Calculated results with some random noise added

When a carbon atom occupying a gallium site paired with a missing nitrogen atom in wurtzite GaN is calculated with approximate HSE06 (remark: C_Ga–v_N can rearrange into a lower defect), the binding energy (attraction positive) for C_Ga(+1) + v_N(-1) → C_Ga–v_N(0) is 2.13 eV.

We ran approximate HSE06 on a nearest-neighbor pair of an extra, interstitial H atom and Sr in place of one Hf atom in polar orthorhombic HfO2 and found that its pair binding energy (Sr_Hf(-2) + H_i(+1) → Sr_Hf–H_i(-1)) is 0.65 eV.